AgAlSe2 (silver aluminum selenide) (#115), (0 0 1) facet / ML-DFT (r2SCAN) / surface energy: 0.33 J/m2
Nb4MnAlSi2 (I4/mcm), (102) surface / ML-DFT (r2SCAN) / surface energy: 2.37 J/m2
HCl (hydrogen chloride) (#62), (1 2 1) facet / ML-r2SCAN+D4 / surface energy: 0.08 J/m2
Cu8Pt3Tm3(1 0 1) surface (#71) / ML-DFT (r2SCAN) / surface energy: 1.56 J/m2
Ga7Cu16Tm6(10-10) surface (#193) / ML-DFT (r2SCAN) / surface energy: 1.45 J/m2
Ga2HgSiAs4(1 2 0) surface (#31) / ML-DFT (r2SCAN) / surface energy: 0.50 J/m2
ordered Hf0.25Ti0.75C(1 1 -1) surface (#12) / ML-DFT (PBEsol) / surface energy: 2.06 J/m2
Sn2AuS4(1 0 0) surface (#227) / ML-DFT (r2SCAN) / surface energy: 0.20 J/m2